Q: What does ML-r2SCAN+rVV10 with HSE06 band edges give for P4/mmm TiAl(110) on Pnma InSbS3(001) (remark: this method failed a lab check)?
A: The electron barrier is 0.34 eV.